Estimated by a model fitted to DFT

Calculations on MgSe2(100) [Pa-3] deposited on ZnSe2(100) [Pa-3] with estimated r²SCAN+rVV10 yield a work of separation of 0.66 J/m².

With estimated r²SCAN+rVV10, we obtain for Cmcm CrB(111) on Fm-3m RbBr(100) (remark: this method failed a lab check: work of separation) a work of separation of 0.4 J/m².

Calculations on Co2MnGe(110) [Fm-3m] deposited on Ir(110) [Fm-3m] with estimated r²SCAN+rVV10 yield a work of separation of 5.09 J/m².

With estimated r²SCAN+rVV10, we obtain for CoAl(110) on TiO2-terminated SrTiO3(001) (remark: this method failed a lab check: a work of adhesion's change between two substrates) a work of separation of 1.48 J/m².

Calculations on BiI3(0001) [R-3] deposited on Ag3AsS4(010) [Pmn21] with estimated r²SCAN+rVV10 yield a work of separation of 0.23 J/m².

With estimated r²SCAN+rVV10, we obtain for LaSn3(100) [Pm-3m] deposited on YB4(001) [P4/mbm] a work of separation of 2.73 J/m².

Calculations on NiAs(10-11) [P63/mmc] deposited on Pd2B(101) [Pnnm] with estimated r²SCAN+rVV10 yield a work of separation of 2.7 J/m².

Calculations on CoSi2(111) [Fm-3m] deposited on Cs2GeF6(111) [Fm-3m] with estimated r²SCAN+rVV10 (remark: this method failed a lab check: work of separation) yield a work of separation of 0.39 J/m².